Surrogate-model predictions

Formula & Theory & Remark & Work of separation [J m-2] \\
\hline
P63/mmc Re(0001) on R-3m CdCN2(01-12) & estimated r²SCAN+rVV10 & this method failed a lab check: work of separation & 1.3 \\